Surrogate-model predictions

β-Ga₂O₃, potassium-sulfur pair (K_Ga–S_O)
functional: surrogate hybrid DFT (HSE06)
binding energy (positive if they attract) (Fermi level at mid-gap): 1.21 eV

ZnO, calcium-sulfur pair (Ca_Zn–S_O)
functional: ML-estimated hybrid DFT (HSE06)
binding energy (positive if they attract) (Fermi level at the valence band's top): 0.14 eV

A-type La₂O₃, zinc-nitrogen pair (Zn_La–Nᵢ)
functional: estimated hybrid DFT (HSE06)
binding energy (positive if they attract) (Zn_La(-3) + N_i(-1) → Zn_La–N_i(-4)): 0.13 eV

3C-SiC in F-43m, Ba on Si's site next to Lu on Si's site
functional: ML-predicted hybrid DFT (HSE06)
binding energy (positive if they attract) (between neutral defects): 0.89 eV

diamond (C), sulfur-potassium pair (S_C–Kᵢ)
functional: ML-estimated hybrid DFT (HSE06)
binding energy (positive if they attract) (S_C(+2) + K_i(+1) → S_C–K_i(+3)): -2.25 eV

cubic Sc2O3 in Ia-3, F on O's site next to interstitial Na
functional: ML-predicted hybrid DFT (HSE06)
binding energy (positive if they attract) (F_O(-1) + Na_i(-1) → F_O–Na_i(-2)): 0.51 eV

wurtzite GaN in P63mc, Sn on Ga's site next to interstitial Cu
functional: surrogate hybrid DFT (HSE06)
remark: shallow levels aren't counted
transition level above valence band (+2/0): 2.52 eV

Ge, complex of a substitutional vanadium dopant and interstitial manganese
functional: estimated hybrid DFT (HSE06)
binding energy (positive if they attract) (vanadium_Ge(-1) + Mn_i(+2) → vanadium_Ge–Mn_i(+1)): 1.39 eV

zinc-blende SiGe, lanthanum-manganese pair (La_Ge–Mn_Si), an ordered alloy
functional: ML-hybrid DFT (HSE06)
binding energy (positive if they attract) (La_Ge(-1) + Mn_Si(0) → La_Ge–Mn_Si(-1)): 0.51 eV

Nb, boron hopping between interstitial positions
functional: ML-DFT (r2SCAN)
migration barrier: 1.07 eV

wurtzite BeO in P63mc, B on Be's site next to interstitial C
functional: ML-estimated hybrid DFT (HSE06)
binding energy (positive if they attract) (Fermi level at the conduction band's bottom): -1.51 eV

ZnTe, aluminum-carbon pair (Al_Zn–Cᵢ)
functional: ML-estimated hybrid DFT (HSE06)
binding energy (positive if they attract) (between neutral defects): 1.63 eV

h-BN in P63/mmc, O on N's site next to Sc on B's site
functional: ML-hybrid DFT (HSE06)
binding energy (positive if they attract) (O_N(0) + Sc_B(0) → O_N–Sc_B(0)): 2.94 eV

Si, arsenic-iron pair (As_Si–Feᵢ)
functional: ML-predicted hybrid DFT (HSE06)
binding energy (positive if they attract) (As_Si(+1) + Fe_i(+1) → As_Si–Fe_i(+2)): -0.45 eV

monoclinic ZrO2 in P21/c, As on O's site next to interstitial N
functional: ML-hybrid DFT (HSE06)
remark: shallow levels aren't counted
transition level above valence band (-2/-3): 3.97 eV

alpha-quartz SiO₂ in P3₂21, magnesium-copper pair (Mg_Si–Cuᵢ)
functional: ML-estimated hybrid DFT (HSE06)
binding energy (positive if they attract) (Mg_Si(-1) + Cu_i(+1) → Mg_Si–Cu_i(0)): 2.7 eV